- a-Hf0.31P0.28Te0.23Y0.18OxNy (N/(N+O) = 0.19): ML-r²SCAN+rVV10 (remark: a learned potential made the glass) mass density 5.91 g/cm3
- a-Si–C–N–H (28 at.% Si, 8 at.% C, 4 at.% N and 60 at.% H, 2.086 g/cc): ML-r²SCAN+rVV10 (remark: a learned potential made the glass) Young's modulus 79 GPa
- Sr7Nb2TeO15 in P-3c1: ML-r2SCAN static dielectric constant κ 17.7
- a-Al0.62Si0.18B0.17Sr0.03O1.575: ML-r²SCAN+rVV10 (remark: a learned potential made the glass) Young's modulus 104 GPa
- RhHf in contact with a-ZrO2: ML-r2SCAN (remark: a learned potential made the glass) ideal work of separation with unrelaxed surfaces 3.60 J m⁻²
- cubic NaCl(100)/half-Heusler LiZnP(110): ML-r²SCAN+rVV10 (remark: this method failed a lab check) work of separation 0.37 J m⁻²
- TaNb3VCO14 in P1: ML-r2SCAN E_f -2.62 eV/atom
- β-Ga2O3/β-Al1.5Ga0.5O3 on β-Ga2O3(001): an ML model of a dielectric-dependent hybrid+SOC (remark: this method failed a lab check) CBO (β-Al1.5Ga0.5O3 − β-Ga2O3) 1.26 eV
- SmPaMn8Ge2O20 in C2/m: ML-HSE06 (remark: 4f levels left out) predicted band gap 2.44 eV
- Ca4LaTi2AgPd in P4/mmm: ML-r2SCAN predicted band gap 0.00 eV
- MgNi12Al3(101) surface in P4/mmm: ML-r2SCAN E_surf 2.27 J m⁻²
- VAs2O6 in P21: ML-r²SCAN+U and HSE06 static dielectric constant κ 9.7
- Ba4SiN4 in P21/c, N-on-Si antisite, in the growth that favours it most: ML-r²SCAN with HSE06 band edges (remark: further charges may be stable) formation energy (E_F = E_g/2) 2.36 eV
- amorphous Te66Ti21Ta9Mg4 oxide: ML-r2SCAN (remark: a learned potential made the glass) ε_s 22.9
- Im-3m Mo(111) on Pnna GeAsSe(001): ML-r²SCAN+rVV10 with HSE06 band edges (remark: this method failed a lab check) Schottky barrier Φ_n 1.26 eV
- Ta2V4Si3C3 in C2/c: ML-r2SCAN G-modulus 127 GPa
- La3ScO6 in R-3, O interstitial: ML-HSE06 (remark: further charges may be stable) (0/+) thermodynamic transition level above the valence band edge 0.60 eV
- single-layer GeS contacted by Ni(111): ML-r²SCAN+rVV10 work of separation without relaxation 2.14 J m⁻²
- Ru5P2S4 homobilayer: ML-r²SCAN+rVV10 (remark: this method failed a lab check) work of separation 0.457 J m⁻²
- amorphous S56La24Sr20 oxide: ML-r2SCAN (remark: a learned potential made the glass) energy of formation (E_form) -2.76 eV/atom
- Ca8MgZn3As8 in P-3m1: ML-r²SCAN and r²SCAN+rVV10 static dielectric constant κ 18.3
- HfTiGe2 in P-1: ML-PBEsol G-modulus 72 GPa
- AgPt2Te3(0001) surface in R-3c: ML-BEEF-vdW, on RPBE's structures O adsorption energy (BEEF-vdW) 1.97 eV
- Ag2ZnGeSeS3 in Cm: ML-HSE06 predicted band gap 1.45 eV